Estimates for ideal, clean interfaces

Q: What does ML-predicted r2SCAN+rVV10 give for a film of Ag₄SiO₄ (111) [P4₂/n] on NaAlF₄ (010) [Cmcm]?
A: The work of separation is 0.48 J/m².

Q: What does ML-predicted r2SCAN+rVV10 give for the Mg (0001)/CeO₂ (110) (fluorite type) interface (remark: this method failed a lab check: a work of adhesion's change between two substrates)?
A: The work of separation is 1.85 J/m².

Q: What does ML-predicted r2SCAN+rVV10 give for a film of ZnSb (001) [Pbca] on CaH₂ (011) [Pnma]?
A: The work of separation is 1.13 J/m².

Q: What does ML-predicted r2SCAN+rVV10 give for Cmcm BaPd(010) on Pm-3m LaPd3(100)?
A: The work of separation is 1.82 J/m².

Q: What does ML-predicted r2SCAN+rVV10 give for a film of InTe (100) [Fm3̄m] on Na (100) [Im3̄m]?
A: The work of separation is 0.75 J/m².

Q: What does ML-predicted r2SCAN+rVV10 give for a film of PtTe (0001) [R3̄m] on SiO₂ (100) [P4₁2₁2] (remark: this method failed a lab check: work of separation)?
A: The work of separation is 1.05 J/m².

Q: What does ML-predicted r2SCAN+rVV10 give for a film of LiZn (111) [Fd3̄m] on Yb (111) [Fm3̄m]?
A: The work of separation is 1.29 J/m².

Q: What does ML-predicted r2SCAN+rVV10 give for a film of YbIn (111) [Pm3̄m] on BaPd (010) [Cmcm]?
A: The work of separation is 1.48 J/m².